# A fitted model's guesses for known or invented materials (not first-principles results)

Calculations on triclinic Li2HgB2S4 (P1) with ML-r2SCAN yield a predicted energy gap of 2.28 eV.

With ML-r2SCAN+rVV10, we obtain for tetragonal Nb4O5(101) on top of orthorhombic Ta3N5(001) (remark: this method failed a lab check) a work of separation per unit area of 2.76 J m-2.